{"compound": "Pb (111)/Ta2O5 (110) (B-type pentoxide structure) stack", "method": "ML-r²SCAN+rVV10", "remark": "this method failed a lab check", "work of separation [J/m²]": 0.56}